Surrogate-model predictions

Calculations on hcp Lu(10-10) deposited on cubic CaO(100) with surrogate r²SCAN+rVV10 (remark: this method failed a lab check: work of separation) yield a W_sep of 1.5 J m-2. Calculations on Pnma Ni2Ge(100) on R-3m BaNiF6(10-10) with surrogate r²SCAN+rVV10 (remark: this method failed a lab check: work of separation) yield a W_sep of 1.3 J m-2. With surrogate r²SCAN+rVV10, we obtain for P-3m1 MgAl2C2(0001) on Fm-3m SrS(100) a W_sep of 0.6 J m-2. With surrogate r²SCAN+rVV10, we obtain for I-43m Pd16S7(110) on Fm-3m Ir(110) a W_sep of 3.9 J m-2. With surrogate r²SCAN+rVV10, we obtain for Pmmn RuB2(110) on P63/mmc PtSn(10-11) a W_sep of 2.7 J m-2. With surrogate r²SCAN+rVV10, we obtain for hexagonal NdGa2(10-11) deposited on cubic BaF2(111) (remark: this method failed a lab check: work of separation) a W_sep of 0.7 J m-2. Calculations on hexagonal Zr5Al3C(0001) deposited on hexagonal AuSn(0001) with surrogate r²SCAN+rVV10 yield a W_sep of 3.1 J m-2. With surrogate r²SCAN+rVV10, we obtain for cubic ThN(100) deposited on cubic CdTe(110) (remark: this method failed a lab check: work of separation) a W_sep of 1.1 J m-2. Calculations on monoclinic Ta6S(10-1) deposited on cubic YIr2(110) with surrogate r²SCAN+rVV10 yield a W_sep of 4.7 J m-2. With surrogate r²SCAN+rVV10, we obtain for Fm-3m Cu(100) on R-3m HgIn(10-14) a W_sep of 2.1 J m-2. Calculations on delafossite PtCoO2(0001) deposited on tetragonal Ca3BN3(110) with surrogate r²SCAN+rVV10 (remark: this method failed a lab check: work of separation) yield a W_sep of 3.1 J m-2. With surrogate r²SCAN+rVV10, we obtain for orthorhombic ZrGe2(001) deposited on tetragonal Nb3Si2(100) a W_sep of 3.1 J m-2. With surrogate r²SCAN+rVV10, we obtain for orthorhombic Zr2Se(100) deposited on cubic TbHg(110) a W_sep of 1.8 J m-2. Calculations on hexagonal MoN(10-10) deposited on trigonal TiS2(0001) with surrogate r²SCAN+rVV10 (remark: this method failed a lab check: work of separation) yield a W_sep of 1.2 J m-2. With surrogate r²SCAN+rVV10, we obtain for tetragonal SrGa4(112) deposited on cubic LuNiSb(100) (remark: this method failed a lab check: work of separation) a W_sep of 1.9 J m-2. Calculations on Pm-3m MgPd(111) on P6/mmm TiB2(10-11) with surrogate r²SCAN+rVV10 yield a W_sep of 2.8 J m-2. With surrogate r²SCAN+rVV10, we obtain for trigonal Co2AlSi2(11-20) deposited on cubic TiW(100) [bcc (100)] a W_sep of 3.8 J m-2. Calculations on CaSnO3(001) (orthorhombic perovskite type) covered by CuZn(110) with surrogate r²SCAN+rVV10 (remark: this method failed a lab check: a work of adhesion's change between two substrates) yield a W_sep of 1.2 J m-2. With surrogate r²SCAN+rVV10, we obtain for hexagonal CdSe(0001)B deposited on hexagonal CdS(0001)B a W_sep of 1.1 J m-2. With surrogate r²SCAN+rVV10, we obtain for tetragonal CuInS2(101) deposited on B1 KI(110) a W_sep of 0.5 J m-2. Calculations on cubic LaPt2(110) deposited on cubic Sc3InN(110) with surrogate r²SCAN+rVV10 yield a W_sep of 2.8 J m-2. With surrogate r²SCAN+rVV10, we obtain for Pnma Bi2S3(100) on I-42d CuInS2(110) a W_sep of 0.4 J m-2. With surrogate r²SCAN+rVV10, we obtain for orthorhombic Nb2B3(010) deposited on chalcopyrite AgGaTe2(101) (remark: this method failed a lab check: work of separation) a W_sep of 2.4 J m-2. Calculations on Fd-3m HfW2(110) on P-4m2 Si3Ge(112) [diamond structure (110)] with surrogate r²SCAN+rVV10 (remark: this method failed a lab check: work of separation) yield a W_sep of 4.9 J m-2.